Ag2ZnF4 (No. 141) | ML-r2SCAN + SOC | conduction spin splitting 0.0 meV
AgTaPd (Ima2) | ML-DFT (r2SCAN) | daylight through a 10 nm film 23.2 %
Sc2Zn9Ge4W2Au3 (No. 194) | ML-DFT (r2SCAN) | rms Fermi velocity 4.64 ×10⁵ m/s
InGeTe2 (No. 14) | ML-DFT (r2SCAN) | vibrational free energy (100 K) 8.3 meV/atom
ZrGeS3Se (No. 36) | ML-r2SCAN+rVV10 | Poisson ratio 0.227
Pt(001) on TaN(11−20) (ε-TaN structure) | ML-r2SCAN+rVV10 | spacing 1.85 Å
Th4H7N8NaO3 (No. 2), (10-1)-oriented surface, from the bulk band edges | ML-hybrid DFT (HSE06) | electron affinity 1.16 eV
Ca(110) on a BaSnO3(110) substrate, lattice match 4 | ML-r2SCAN+rVV10 | interface dipole -1.24 eV
CdMgGe2As4 (I-4) | ML-DFT (r2SCAN) | highest polar longitudinal frequency 310 cm-1
CaScAlSi4Ni2Ir (No. 119) | ML-DFT (r2SCAN) | mean interband ε2 from 800 to 2500 nm 28.4
CaRhIrSc (No. 216) | ML-DFT (r2SCAN) | plasmonic quality −ε1/ε2 at 633 nm 0.78
Ti6Ni7Mg16 (No. 225) | ML-DFT (r2SCAN) | hydrostatic bulk modulus 81 GPa
MnPtGe (No. 189) | ML-DFT (r2SCAN) | colour CIELAB (L*) 75.3
GdAlGe3N6 (No. 11) | ML-DFT (r2SCAN) | volume 12.4 Å³/atom
CrInO3 (P63/mmc) | ML-r2SCAN+U shifted to the HSE06 gap | refractive index at 589 nm (along c) 2.14
PuCr2AgP14H6O24 (R3) | ML-DFT (r2SCAN) | distance to the next valence band of its spin 0.024 eV